These calculated values have been blurred a little, so none is exact

- monoclinic HfO2 [P21/c], Ti on Hf's site next to Y on Hf's site: approximate hybrid DFT (HSE06) complex binding energy (> 0 is attractive) for Ti_Hf (q = -1) + Y_Hf (q = -1) ⇌ (Ti_Hf-Y_Hf) (q = -2) -0.54 eV